Machine-learning estimates, not calculations

Compound & Symmetry & System & Functional & Remark & Result \\
\hline
AlAs & F-43m & migration of interstitial I, zinc-blende, charge +3 & ML-HSE06 & - & migration barrier 1.88 eV \\
4H-SiC & - & carbon vacancy beside phosphorus in place of one silicon atom & estimated HSE06 & - & binding energy for P_Si(+1) + v_C(0) → P_Si–v_C(+1) 1.15 eV \\
ZnO & P63mc & Zr on the Zn site paired with a Zn vacancy [0], wurtzite & ML-estimated r2SCAN & - & migration enthalpy 1.46 eV \\
baddeleyite-type HfO2 & - & As on O's site next to interstitial Be & surrogate HSE06 & - & neutral binding energy 2.3 eV \\
c-Si & - & Be_Si-Ga_Si complex & ML-predicted HSE06 & - & binding energy (positive if they attract) (between neutral defects) 0.3 eV \\
wurtzite GaN & - & Mn occupying one Ga site directly beside P occupying one Ga site & ML-HSE06 & - & binding energy of the complex formed via Mn_Ga(0) + P_Ga(+2) → Mn_Ga–P_Ga(+2) 0.29 eV \\
alpha-quartz SiO2 & - & interstitial Cu next to interstitial F & ML-estimated HSE06 & - & binding energy for all-neutral constituents 5.87 eV \\
Co & - & Si_Co bound to a nearest-neighbour Co vacancy, hcp & ML-estimated r2SCAN & - & rate-limiting migration barrier 0.78 eV \\
bixbyite Sc2O3 & - & Hf substituting for Sc immediately neighbouring Mo occupying one Sc site & ML-predicted HSE06 & shallow levels aren't counted & 0/-1 level below the conduction band minimum 0.56 eV \\
HfZrO4 & Pc & zinc replacing a zirconium atom next to a zirconium vacancy, an ordered alloy & ML-predicted HSE06 & shallow levels aren't counted & E(-2/-3) − E_VBM 1.96 eV \\
zircon, ZrSiO4 & - & Ge_Zr-P_Si pair & ML-predicted HSE06 & - & binding energy (positive if they attract) (between neutral defects) 1.63 eV \\
zinc-blende GaP & - & complex of lithium on the gallium site and a vacant phosphorus site & ML-predicted HSE06 & shallow levels aren't counted & CBM-referenced depth of ε(+1/-1) 1.54 eV \\
orthorhombic Si2N2O & - & nitrogen vacancy beside a niobium atom occupying a silicon site & estimated HSE06 & - & pair binding energy for a Fermi level at the valence band's top -0.61 eV \\
cubic BN & - & Be occupying one B site in the first coordination shell of As substituting for N & surrogate HSE06 & - & binding energy for As_N(0) + Be_B(-1) → As_N–Be_B(-1) -0.43 eV \\
diamond & - & P-on-C substitution as a nearest neighbour of the Lu_C substitutional defect & ML-HSE06 & - & binding energy (positive if they attract) (between neutral defects) 2.63 eV \\
w-AlN & - & Fe substituting for Al paired with an Y atom occupying an Al site & estimated HSE06 & shallow levels aren't counted & (+1/0) level measured from the valence band maximum 0.55 eV \\
zircon-type HfSiO4 & - & vacancy of Si next to interstitial Cl & surrogate HSE06 & shallow levels aren't counted & ε(-2/-3) − E_V 3.07 eV \\
wurtzite BeO & - & interstitial Pt atom carrying total charge +1 & ML-estimated HSE06 & - & energy barrier for diffusion (excluding formation) 1.2 eV \\
zinc-blende ZnTe & - & 1NN complex of a single Mn atom replacing Zn with S on the Te sublattice & ML-predicted HSE06 & shallow levels aren't counted & thermodynamic charge transition level (+1/0) from the valence band 0.06 eV \\
zinc-blende ZnSe & - & 1NN complex of one Al atom in place of a host Zn atom with substitutional C on the Zn site & ML-HSE06 & shallow levels aren't counted & +1/-1 ionization level above the VBM 1.86 eV \\
hexagonal La2O3 & - & interstitial N atom and C substituting for O side by side & ML-estimated HSE06 & - & neutral-state association energy 2.35 eV \\
tetragonal SrTiO3 & I4/mcm & one Y atom in place of a host Sr atom adjacent to the La-on-Sr substitution & ML-estimated HSE06 & - & reaction energy gain for La_Sr(+1) + Y_Sr(+1) → La_Sr–Y_Sr(+2) -0.19 eV \\
beta-Ga2O3 & C2/m & sulfur replacing an oxygen atom beside niobium replacing a gallium atom & ML-HSE06 & - & binding energy in the neutral charge state -0.06 eV \\
rutile SnO2 & P42/mnm & Ca on the Sn sublattice paired with C occupying one O site at nearest-neighbour distance & estimated HSE06 & shallow levels aren't counted & transition level above valence band (+4/+2) 1.58 eV \\